Compound; Functional; Remark; Electron barrier height [eV]
Y2In on GaAs(001); ML-r2SCAN with HSE06 band edges; this method failed a lab check; 0.23